Machine-learning estimates for known or invented materials

With ML-HSE06 hybrid DFT, we obtain for amorphous Sr43Al30Si16Ta11 oxide (remark: a learned potential made the glass) an estimated gap with tail states of 5.17 eV.

With ML-r2SCAN meta-GGA, we obtain for orthorhombic Ti2Ca3O7 (space group Imm2, No. 44) a hole mass of 2.39 m_e.

Calculations on Rh4(PO4)3(OH)3 (space group C2/c) with ML-r²SCAN+U yield a mean electron mass of 2.9 m_e.

With ML-r2SCAN meta-GGA, we obtain for a-SiO2/a-HfO2 (oxide layer: 75% Th + 25% Eu) (remark: a learned potential made the glass; this method failed a lab check; the HfO2 is largely crystalline) a threshold shift of -0.401 V.

Calculations on a (130) slab of orthorhombic lead(II) carbonate (PbCO3) (space group Cmcm, No. 63) with ML-r2SCAN meta-GGA yield an ionization energy of 5.93 eV.

With ML-r²SCAN+rVV10 with HSE06 band edges, we obtain for monolayer α-In2Se3 (octahedral In down) on HfTe2 (remark: this method failed a lab check) an electron barrier of -0.16 eV.

With ML-r2SCAN meta-GGA, we obtain for the Zr–V exchange defect in cubic VZr3Si4 (space group Pm-3m, No. 221) (charge: 0) an energy to exchange two nearby atoms of 0.10 eV.

With ML-r2SCAN meta-GGA, we obtain for tetragonal Cu2SiP2 (space group I-42d, No. 122) a shear modulus of 56 GPa.

With ML-r2SCAN meta-GGA, we obtain for a-Ge-Zn-O (cation ratio Ge:Zn = 58:42) (remark: a learned potential made the glass) a static dielectric constant of 9.7.

Calculations on cubic Ga6InSr12 (space group Im-3, No. 204) with ML-r²SCAN, quasi-harmonic to first order yield a mean linear thermal expansion at 300 K by r2SCAN of 18.7 10⁻⁶/K.

With ML-r2SCAN meta-GGA, we obtain for the Sb3Pd/a-HfO2 interface, with 2 interfacial O atoms per nm² (remark: a learned potential made the glass) a unrelaxed work of separation of 1.31 J/m².

With ML-r²SCAN+rVV10, we obtain for R32 Ni3S2(10-11) on R-3m RbDyS2(0001) (remark: this method failed a lab check) a work of separation of 0.34 J/m².

With ML-r²SCAN+rVV10, we obtain for CoSn2(101) on a Rb2P3(111) substrate (remark: this method failed a lab check) a work of separation of 0.55 J/m².

Calculations on amorphous germanium-arsenic-selenium-sulfur (35 at.% Ge, 17 at.% As, 31 at.% Se and 17 at.% S) with ML-r2SCAN meta-GGA (remark: a learned potential made the glass) yield a static dielectric constant of 13.0.

Calculations on La6Co13In (space group I4/mcm) with ML-r2SCAN meta-GGA yield a bulk modulus of 80 GPa.

With ML-r²SCAN+rVV10, we obtain for MgSe2(110) on a CdSnP2(100) substrate (remark: this method failed a lab check) a work of separation of 0.81 J/m².